# Estimates from a network trained on simulations

ML-r2SCAN with HSE06 band edges run on Ta3Au/Si(001), with interfacial Pd (remark: this method failed a lab check) finished: n-type Schottky barrier = 0.51 eV